LaCoSn5 (space group P4/mmm)
functional: ML-r2SCAN meta-GGA
imaginary dielectric function ε2 (interband only) at 0.5 eV: 77

tetragonal RbNaTa2O6 (space group I4cm, #108)
functional: ML-r2SCAN meta-GGA
maximum thickness-shear electromechanical coupling coefficient k²: 4 %

rhombohedral YInS2 (space group R-3m, #166)
functional: ML-r2SCAN meta-GGA
binding energy of the hole polaron: 40 meV

rhombohedral CaSn4(AsO4)6 (space group R-3, #148)
functional: ML-r2SCAN meta-GGA
predicted logarithmic volume derivative of the minimum direct bandgap: -6.0 eV

tetragonal Ta4Ni4Si7 (space group I4/mmm, #139)
functional: ML-r2SCAN meta-GGA
specific heat at constant volume at 298 K: 0.28 J g⁻¹ K⁻¹

monoclinic BaSr3Pt4 (space group Pm, #6)
functional: ML-r2SCAN meta-GGA
ρλ along the worst axis: 182 ×10⁻¹⁶ Ω m²

hexagonal Hf2Si6Sn3Bi3Pt2 (space group P63/mmc, #194)
functional: ML-r²SCAN+rVV10
reflectivity at 650 nm: 61 %

triclinic C20O12B2Br2 (space group P-1, #2)
functional: ML-r²SCAN+rVV10
valence-band separation Ev1 − Ev2: 0.07 eV